Output of a DFT surrogate for known or invented materials (not calculations):

| crystal | theory | remark | elastic modulus [GPa] |
|---|---|---|---|
| a-B11Co83Zn6 | ML-r2SCAN | a learned potential made the glass; the modulus is about 15% above a fully relaxed glass's | 154 |